Surrogate-model predictions

| Formula | Space group | System | Method | Remark | Result |
|---|---|---|---|---|---|
| InGaZnO4 | P2/m | nearest-neighbour pair of Fe at a site normally held by In and interstitial Fe, an ordered alloy | estimated HSE06 | shallow levels aren't counted | transition level above valence band (+2/+1) 1.47 eV |
| ZrSiO4 | I41/amd | 1NN complex of the Li_Zr substitutional defect with a single In atom replacing Zr | ML-HSE06 | shallow levels aren't counted | thermodynamic +1/0 level above the valence band 0.4 eV |
| hexagonal GaN | - | C on Ga's site next to Te on N's site | ML-estimated HSE06 | - | binding energy (positive if they attract) (C_Ga(+1) + Te_N(+1) + 2 e⁻ → C_Ga–Te_N(0)) 1.69 eV |
| Si2N2O | Cmc21 | Sc-on-Si substitution and Ti occupying one Si site side by side | ML-HSE06 | - | stabilization energy of the pair in Sc_Si(+1) + Ti_Si(0) → Sc_Si–Ti_Si(+1) 0.53 eV |
| zinc-blende GaP | F-43m | complex of one Ca atom in place of a host Ga atom and the Be_Ga substitutional defect at nearest-neighbour separation | ML-predicted HSE06 | - | neutral complex dissociation energy 0.28 eV |
| anatase TiO2 | - | Li interstitial paired with the K_Ti substitutional defect at nearest-neighbour distance | ML-estimated HSE06 | - | pair binding energy (K_Ti(+1) + Li_i(+1) → K_Ti–Li_i(+2)) 0.18 eV |
| monoclinic ZrO2 | - | complex of substitutional beryllium on the zirconium sublattice and a scandium atom occupying a zirconium site | ML-estimated HSE06 | shallow levels aren't counted | energy of the 0/-1 transition above the valence band top 1.09 eV |
| HfZrO4 | Pc | Mn on Zr's site next to Zn on Zr's site, an ordered alloy | estimated HSE06 | - | binding energy for Mn_Zr(+1) + Zn_Zr(-1) → Mn_Zr–Zn_Zr(0) 0.68 eV |
| β-Si3N4 | - | Li_Si-Sn_Si pair | ML-HSE06 | shallow levels aren't counted | ε(-2/-3) above the valence band maximum 2.6 eV |
| α-quartz SiO2 | - | K on Si's site next to a vacancy of Si | ML-predicted HSE06 | - | binding energy, neutral complex from neutral partners 5.04 eV |
| hexagonal La2O3 | - | first-neighbour pair formed by a single Be interstitial and one O atom in an interstitial position | ML-HSE06 | - | defect-pair binding energy for Be_i(+2) + O_i(+1) → Be_i–O_i(+3) -0.17 eV |
| Al2O3 | C2/m | interstitial selenium diffusion, θ-phase, charge +2 | ML-HSE06 | - | migration barrier 0.71 eV |